a-Ta<sub>0.4</sub>Ti<sub>0.13</sub>Se<sub>0.2</sub>S<sub>0.27</sub> was studied in ML-r2SCAN+rVV10 (remark: a learned potential made the glass), where its Young's modulus equals 101 GPa. amorphous Si67Au33 oxide was studied in ML-r2SCAN+rVV10 (remark: a learned potential made the glass), where its Young's modulus equals 58 GPa. Within ML-r2SCAN+rVV10, a-Ge<sub>0.47</sub>Sb<sub>0.19</sub>Te<sub>0.18</sub>Se<sub>0.16</sub> (remark: a learned potential made the glass) is found to have a Young's modulus of 36 GPa. Within ML-r2SCAN+rVV10, amorphous Si61Ba24Zr10Ti5 oxide (remark: a learned potential made the glass) is found to have a Young's modulus of 60 GPa. Within ML-r2SCAN+rVV10, amorphous Ti45La30Hf25 oxide (remark: a learned potential made the glass) is found to have a Young's modulus of 110 GPa. Within ML-r2SCAN+rVV10, a-Si<sub>0.62</sub>Al<sub>0.33</sub>B<sub>0.05</sub>O<sub>1.81</sub> (remark: a learned potential made the glass) is found to have a Young's modulus of 75 GPa. amorphous Co85Nb8Si5Te2 was studied in ML-DFT-r2SCAN (remark: a learned potential made the glass; the modulus is about 15% above a fully relaxed glass's), where its Young's modulus equals 155 GPa. Within ML-DFT-r2SCAN, Zr<sub>0.52</sub>Mo<sub>0.48</sub> amorphous alloy (remark: a learned potential made the glass; the modulus is about 15% above a fully relaxed glass's) is found to have a Young's modulus of 88 GPa.